Calculated results with some random noise added

| Crystal | Space group | Case | Method | Result |
|---|---|---|---|---|
| monoclinic HfO2 | P21/c | (Ti_Hf–Li_i) defect complex | approximate hybrid DFT (HSE06) | association energy ((Ti_Hf-Li_i) (q = +2) formed from Ti_Hf (q = +1) + Li_i (q = +1), energy cost of separating the pair) 0.36 eV |
| Si-I | - | (As_Si–Ga_Si) defect complex | approximate hybrid DFT (HSE06) | association energy (neutral defects, energy cost of separating the pair) 1.75 eV |